Machine-learning estimates, not calculations

{"compound": "2H-AlN", "system": "As on N's site next to Mg on Al's site", "method": "ML-estimated HSE06", "binding energy (positive if they attract) (As_N(0) + Mg_Al(-1) → As_N–Mg_Al(-1)) [eV]": -0.12}